At the ML-r2SCAN+rVV10 level, bilayer WRuCl5 (remark: this method failed a lab check) shows a work of separation of 0.227 J/m².